Estimates, from a fitted model

For each compound: ML-estimated thermal conductivity [W/(m K)]; ML-estimated θ_D [K]
SnPtRh = 10.9, 254
FeAg₃P₇ = 1.93, 368
KAg₅O₃ = 1.04, 176
Bi₀.₉₇As₀.₄Sb₀.₅₅Pt (Pa-3, #205) = 2.51, 232
Cd₃WN₄ = 7.9, 304
Bi₄Zr₃O₁₂ = 1.55, 350
Fe0.32Rb0.2Ti1.8S4 = 1.47, 324
Co2NiSe4 = 2.06, 294
C₃Sb₄ = 8.6, 183
LiAlPdBrF₉ = 1.50, 282
Ba8Zn2Se2BrN5 = 0.90, 198
NiSmGe3 = 20.8, 309
Y₀.₉Ho₀.₁Sb = 7.1, 266
Ir₀.₁₉₆Ru₀.₇₈₄Sb₀.₉Zr₁.₁₂ = 4.02, 282
Ni₂SiP = 22.1, 405
CeCo₂P₁.₅Ge₀.₅ = 4.80, 427
Cs₁₇Si₂As₃O₂₀ = 0.64, 180
MgGa2GeSe6 = 1.18, 228
Si₂Rh = 42.1, 391
VCr₂Se₄ = 2.12, 266
Cr0.96V0.04As2 = 4.51, 421
SrMgSi₂O₆ = 4.24, 592
TlInAs₂ = 5.6, 209
Ge0.66Sn0.34 = 11.9, 288